Surrogate-model predictions

monoclinic HfO2 (P21/c), N on O's site next to interstitial Na by ML-predicted hybrid DFT (HSE06) -> pairing energy (positive means attraction) for N_O⁻ + Naᵢ⁺ ⇌ (N_O–Naᵢ)⁰ 0.37 eV
monoclinic InGaZnO₄ (P2/m), Y-for-Ga substitution neighboring a Li-for-Ga substitution (YGa–LiGa), ordered alloy by ML-estimated hybrid DFT (HSE06) -> pairing energy (positive means attraction) for neutral defects 0.46 eV